All results below come from a machine-learned surrogate that estimates what the named method would give; none is a calculation or measurement. Some random noise has been added.

Note that the surrogate HSE06 pair binding energy (energy of the isolated neutral defects minus that of the neutral pair) for an extra Cu atom between lattice sites next to the B interstitial in La2O3 (P-3m1) is 2.04 eV.
Modelling the Pt_Ge substitutional defect and Mo occupying one Ge site side by side in germanium with surrogate HSE06, one finds that the neutral-state binding energy is about 0.4 eV.
Q: What is the surrogate HSE06 neutral-pair binding energy for crystalline InGaZnO4, with Ga and Zn ordered in rows containing Br substituting for O and one La atom in place of a host In atom as nearest neighbours? A: about 0.6 eV.
The surrogate HSE06 value of the total binding energy for a complex of one vacancy and one B and three Be on adjoining lattice sites in Ge (Fd-3m) (remark: all defects neutral) is about 1.8 eV.
If surrogate r2SCAN is used for the Ce(111)/rock salt-type ZrC(001) junction incorporating Ti at a coverage of 1/2 ML (remark: not checked against measurements), the resulting work of separation (relaxed separated slabs minus the joined interface, per unit area, with the impurity on its preferred side) is 2.8 J/m².
Going by surrogate r2SCAN+rVV10, the relaxed interfacial work of separation for the Au(111)-on-Pt-ended delafossite-type PtCoO2(0001) interface carrying H at 0.43 monolayer coverage (remark: this method has passed no lab check, and failed one on pairs that react) should be 2.0 J/m2.
In the case of the Ru_i defect at the interface of Ge(110) with an overlayer of NbGe2 (remark: an idealized interface), the segregation energy (best interface site versus semiconductor bulk, negative values favour pile-up) from surrogate r2SCAN is about -3.3 eV.
